| crystal | symmetry | method | enthalpy of formation [eV/atom] |
|---|---|---|---|
| monoclinic Na₆Ho₈O₁₂(O₂)₃ | P2₁/c, #14 | ML-r2SCAN meta-GGA | -2.9 |
| orthorhombic Pd₃Rh₃Ge₂ | Imma, #74 | ML-r2SCAN meta-GGA | -0.3 |
| monoclinic Na₂CeMgS₄ | P2/m, #10 | ML-vdW-DF3-opt2 | -1.6 |
| tetragonal La₂YTi₃Zn₃Pd₃ | I4̄m2, #119 | ML-r2SCAN meta-GGA | -0.4 |
| orthorhombic CuZnF₄ | Cmmm, #65 | ML-r2SCAN meta-GGA | -2.2 |
| Ba3SrTb4Mn8O20 | P4/nmm | ML-r²SCAN+U | -2.8 |
| orthorhombic La₆Th₆Mg₅Zr₅InGa | Cmmm, #65 | ML-r2SCAN meta-GGA | -0.1 |
| monoclinic Sr₂Ni₂As₂N | C2/m, #12 | ML-r2SCAN meta-GGA | -0.8 |